{"formula": "LaPtSb", "sg": "P213, No. 198", "xc": "ML-r²SCAN", "bulk modulus [GPa]": 88}
{"formula": "interface between crystalline Ti3HfN4 and a-HfSiO4, with 7 O/nm² at the interface", "xc": "ML-r²SCAN", "remark": "a learned potential made the glass", "unrelaxed work of separation [J/m²]": 3.29}
{"formula": "SnNb2S6", "sg": "P21/c, No. 14", "xc": "ML-r²SCAN", "shear modulus [GPa]": 19.2}
{"formula": "amorphous Al64Y13Si13B10 oxide", "xc": "ML-r2SCAN+rVV10", "remark": "a learned potential made the glass", "density [g/cm³]": 3.26}